These calculated values have been blurred a little, so none is exact

When F on O's site next to N on O's site in HfZrO4 (space group Pc) (an ordered alloy) is calculated with approximate hybrid DFT (HSE06), the E_bind for Fermi level in the middle of the gap (energy cost of separating the pair) is 0.09 eV.
When a fluorine substitutional on oxygen next to a silicon-on-hafnium antisite defect (FO–SiHf) in zircon-type HfSiO4 is calculated with approximate hybrid DFT (HSE06), the charge-state transition level (-/0) referenced to the VBM is 5.34 eV.
When Sc on Al's site next to Zr on Al's site in wurtzite AlN (space group P63mc) is calculated with approximate hybrid DFT (HSE06), the E_bind for Sc_Al^{0} + Zr_Al^{-} → (Sc_Al–Zr_Al)^{-} (energy cost of separating the pair) is 0.63 eV.
When an aluminum substitutional on silicon next to a phosphorus substitutional on silicon (AlSi–PSi) in sinoite (Si2N2O) is calculated with approximate hybrid DFT (HSE06), the charge-state transition level (0/+) referenced to the VBM is 0.17 eV.
We ran approximate hybrid DFT (HSE06) on C on Si's site next to Ge on Si's site in α-quartz SiO2 (space group P3221) and found that its E_bind for neutral defects (energy cost of separating the pair) is 0.41 eV.
When fluorine at an interstitial site next to fluorine at an interstitial site (F_i–F_i) in bixbyite In2O3 is calculated with approximate hybrid DFT (HSE06) (remark: F_i–F_i can rearrange into a lower defect; F_i can rearrange into a lower defect), the E_bind for Fermi level in the middle of the gap (energy cost of separating the pair) is -0.26 eV.
When Au migration by the interstitial mechanism in LiTaO3 (space group R3c) (rhombohedral, charge +3) is calculated with approximate DFT (r2SCAN), the migration barrier for 3D diffusion is 1.43 eV.
We ran approximate DFT (r2SCAN) on diffusion of interstitial germanium in GaAs (q = +2) and found that its migration barrier for 3D diffusion is 1.45 eV.
When a beryllium substitutional on silicon next to a vanadium substitutional on silicon in 4H-SiC is calculated with approximate hybrid DFT (HSE06), the E_bind for Be_Si^{-} + vanadium_Si^{+} → (Be_Si–vanadium_Si)^{0} (energy cost of separating the pair) is 1.07 eV.
We ran approximate hybrid DFT (HSE06) on Li on Zn's site next to interstitial F in InGaZnO4 (space group P2/m) (an ordered alloy) (remark: Li_Zn–F_i can rearrange into a lower defect) and found that its charge-state transition level (2-/-) referenced to the VBM is 1.43 eV.
When the lithium–vacancy pair moving on the zinc sublattice in ZnS (space group F-43m) (zinc-blende, q = -3) is calculated with approximate DFT (r2SCAN) (remark: The guest and the vacancy have formal charges of one sign, so they may repel, and be kept together only by the definition), the migration barrier for 3D diffusion is 0.5 eV.
When diffusion of interstitial gold in CaF2 (space group Fm-3m) (fluorite-type, q = -1) is calculated with approximate DFT (r2SCAN) (remark: In r2SCAN a form with the displaced host atom further from the guest, or the host further rearranged, lies up to 0.6 eV below the lowest compact form; The lowest form's or the saddle's largest moves, in the smaller cell and then in HSE06, add up to over 0.8 Å, so HSE06's value is less sure), the migration barrier in the (1 1 1) plane is 0.08 eV.